At the ML-r2SCAN+rVV10 with HSE06 band edges level, ScSb (100) on CaMnO3 (100) (remark: this method failed a lab check) shows an electron barrier of -0.05 eV.
According to ML-r2SCAN+rVV10 with HSE06 band edges, NiMnSb (100) on Sr2PdO3 (001) (remark: this method failed a lab check) has an electron barrier of 0.52 eV.
At the ML-r2SCAN+rVV10 with HSE06 band edges level, I4/mcm Nb5Si3(110) on R-3m NaHF2(01-12) (remark: this method failed a lab check) shows an electron barrier of 1.77 eV.
According to ML-r2SCAN+rVV10 with HSE06 band edges, WC (11-20) on zinc-blende BN (110) (remark: this method failed a lab check) has an electron barrier of 3.15 eV.
At the ML-r2SCAN+rVV10 with HSE06 band edges level, NiSi (001) on SrZnO2 (101), lattice match 2 (remark: this method failed a lab check) shows an electron barrier of 0.60 eV.
According to ML-r2SCAN+rVV10 with HSE06 band edges, HfN (100) on GaGeTe (0001) (remark: this method failed a lab check) has an electron barrier of 0.19 eV.
According to ML-r2SCAN+rVV10 with HSE06 band edges, AuSn (0001) on trigonal La2O3 (01-11) (remark: this method failed a lab check) has an electron barrier of 2.30 eV.
At the ML-r2SCAN+rVV10 with HSE06 band edges level, PtCoO2 (01-12) on Sb2TeSe2 (0001) (remark: this method failed a lab check) shows an electron barrier of -0.07 eV.
At the ML-r2SCAN+rVV10 with HSE06 band edges level, YPt3 (110) on cubic CdS (110) (remark: this method failed a lab check) shows an electron barrier of 0.26 eV.
According to ML-r2SCAN+rVV10 with HSE06 band edges, PdCoO2 (01-12) on cubic LaAlO3 (110) (remark: this method failed a lab check) has an electron barrier of 1.74 eV.
At the ML-r2SCAN+rVV10 with HSE06 band edges level, NiAl (111) on CaS (100) (remark: this method failed a lab check) shows an electron barrier of 0.83 eV.
At the ML-r2SCAN+rVV10 with HSE06 band edges level, P63/mmc Cd(0001) on Pmc21 AlGaN2(100) [wurtzite (11-20)], fit 2 (remark: this method failed a lab check) shows an electron barrier of 1.87 eV.